## non-crystalline Zn₀.₆₂In₀.₂₆Nb₀.₁₂O₁.₃₁
ML-DFT (r2SCAN) results
remark: a learned potential made the glass
static relative permittivity: 16

## amorphous Ta51Pt49 oxide
ML-DFT (r2SCAN) results
remark: a learned potential made the glass
static relative permittivity: 17